Note: every value here is a machine-learned estimate of the named method's result; none was calculated or measured. Some random noise has been added.

For one Au atom in an interstitial position placed at the Zr5Ge3-on-Si(110) interface (remark: an idealized interface), we find the ML-predicted r2SCAN segregation energy (negative when the best interface site is more stable than a site inside the semiconductor) to be -3.10 eV.
With the ML-predicted r2SCAN functional, the segregation energy (energy change on moving the dopant from inside the semiconductor to its most stable interface site) for the Bi-on-Ge substitution at the plane of contact between Ti3Au (relaxed from COD 1510314) and Ge(110) (remark: an idealized interface) works out to about -1.41 eV.
Using ML-predicted r2SCAN, we find that the segregation energy per dopant atom for the C-on-Si substitution at the interface that Si(111) forms with Y5Ge3 (Mn5Si3 type) (remark: an idealized interface) is about -1.47 eV.
The ML-predicted r2SCAN functional places the interface segregation energy (referenced to the dopant inside the semiconductor, negative if the best interface site attracts it) for a substitutional Be atom at the interface of Si(001) with an overlayer of NbC (remark: an idealized interface) at -1.5 eV.
If you need the segregation energy (minimum dopant energy over interface sites minus its energy within the semiconductor) for the H interstitial located at the Si(001)/Sb boundary (remark: an idealized interface), ML-predicted r2SCAN gives -0.9 eV.
Result for interstitial O at the interface that Si(110) forms with V3Si (remark: an idealized interface), ML-predicted r2SCAN level, best-site segregation energy (interface minus semiconductor interior): 0.5 eV.
The ML-predicted r2SCAN functional places the segregation energy (best interface site versus semiconductor bulk, negative values favour pile-up) for the BeAu/Si(111) interface with an interstitial Ta atom (remark: an idealized interface) at -2.0 eV.
